Estimated by a model fitted to DFT

At the ML-estimated r2SCAN+rVV10 level, HgIn(01-12) [R-3m] deposited on V2O5(001) [P21/m] (remark: this method failed a lab check: work of separation) shows a work of separation of 0.91 J/m².

At the ML-estimated r2SCAN+rVV10 level, Ni3Sn4(001) [C2/m] deposited on Sr2TiO4(001) [I4/mmm] (remark: this method failed a lab check: work of separation) shows a work of separation of 0.83 J/m².

According to ML-estimated r2SCAN+rVV10, Pt3Sn(111) in contact with Ti-ended 211 MAX-type Ti2AlN(0001) (remark: this method has passed no lab check, and failed one on pairs that react) has a work of separation of 5.1 J/m².

According to ML-estimated r2SCAN+rVV10, Ba2PCl(10-14) [R-3m] deposited on Na3OCl(110) [Pm-3m] has a work of separation of 0.63 J/m².

At the ML-estimated r2SCAN+rVV10 level, LaPt2(100) [Fd-3m] deposited on KMgF3(100) [Pm-3m] (remark: this method failed a lab check: work of separation) shows a work of separation of 1.43 J/m².

According to ML-estimated r2SCAN+rVV10, TiN(001) in contact with β-NaFeO2-type LiGaO2(010) (remark: this method failed a lab check: a work of adhesion's change between two substrates) has a work of separation of 1.32 J/m².

According to ML-estimated r2SCAN+rVV10, NbP(101) [I41md] deposited on Zr3Al3C5(0001) [P63/mmc] has a work of separation of 2.7 J/m².

According to ML-estimated r2SCAN+rVV10, P63/mmc Re(10-10) on P21/c La2SiO5(100) (remark: this method failed a lab check: work of separation) has a work of separation of 1.39 J/m².

According to ML-estimated r2SCAN+rVV10, BaAg5(0001) [P6/mmm] deposited on SrAg5(0001) [P6/mmm] has a work of separation of 2.11 J/m².

At the ML-estimated r2SCAN+rVV10 level, P63/mmc Ta2AlC(0001) on Im-3m Cr(111) shows a work of separation of 4.01 J/m².

According to ML-estimated r2SCAN+rVV10, Ca(111) in contact with aluminium diboride-type MgB2(10−11) (remark: this method has passed no lab check, and failed one on pairs that react) has a work of separation of 1.79 J/m².

At the ML-estimated r2SCAN+rVV10 level, Cu(001) in contact with wurtzite-type GaN(10−10) (remark: this method failed its lab check) shows a work of separation of 2.05 J/m².